Estimates for ideal, clean interfaces

estimated r2SCAN+rVV10 predicts that cubic V3Si(100) grown on tetragonal TaP(103) has a work of separation of 3.38 J/m². estimated r2SCAN+rVV10 gives L12 NbIr3(100) grown on cubic TlBr(100) (remark: this method failed a lab check: work of separation) a work of separation of 1.03 J/m². estimated r2SCAN+rVV10 gives cubic TmAu(100) grown on zinc-blende ZnTe(110) (remark: this method failed a lab check: work of separation) a work of separation of 1.72 J/m². estimated r2SCAN+rVV10 predicts that TiAl(101) on Y2Si2O7(111) (thortveitite structure) (remark: this method failed a lab check: a work of adhesion's change between two substrates) has a work of separation of 1.29 J/m².